Values estimated by a neural network (not simulated directly)

Rb3Hf3Ni3As5 (I-43d)
functional: ML-HSEsol
static dielectric constant: 19

BaSi₄O₉ (Ama2)
functional: ML-r²SCAN
static dielectric constant: 7

BaGe₂O₄ (Pbcm)
functional: ML-r2SCAN+U, with HSE06's ε∞
static dielectric constant: 9

TlY₂BiO₇ (C2)
functional: ML-HSE
static dielectric constant: 17

Ba24MnMo7O48 (P1)
functional: ML-r²SCAN
static dielectric constant: 27

Cd2TeS (I-42d)
functional: ML-r2SCAN and r2SCAN+rVV10
static dielectric constant: 10

NaUSi₂O₇ (P4/mbm)
functional: ML-r2SCAN+U and HSE06
static dielectric constant: 10

C₁₀H₁₈O₄Pb (P1̄)
functional: ML-r²SCAN
static dielectric constant: 5.0